Rough figures, taken from calculations and perturbed at random

| Crystal | System | Theory | Binding energy (positive if they attract) (Al_Hf(-1) + N_O(-1) → Al_Hf–N_O(-2)) [eV] |
|---|---|---|---|
| ferroelectric orthorhombic HfO2 | Al_Hf-N_O pair | approximate HSE06 | -0.69 |